A fitted model's guesses (not simulated directly):

SiB3(110)/Bi2Al4O9(010) heterojunction; ML-r2SCAN+rVV10 with HSE06 band edges; conduction band lineup (SiB3 measured from Bi2Al4O9) 0.40 eV